Within ML-DFT-r2SCAN, lanthanum hafnium oxide glass (Hf/(La+Hf) = 0.13) (remark: a learned potential made the glass) is found to have a zero-frequency dielectric constant of 26.2.